Estimates for ideal, clean interfaces

[ML-r2SCAN+rVV10] P4/mmm manganese aluminum (001) deposited on Pmmn ruthenium diboride (110): W_sep = 4.16 J/m2
[ML-r2SCAN+rVV10] I-42d zinc cyanamide (110) deposited on P-3m1 Mg3Nb6O11(0001): W_sep = 1.25 J/m2
[ML-r2SCAN+rVV10] P63/mmc Sc2O2S(0001) on P63/mmc LaSeF(0001): W_sep = 0.84 J/m2
[ML-r2SCAN+rVV10] Fm-3m KI(110) on Cmc21 BaMgF4(010): W_sep = 0.35 J/m2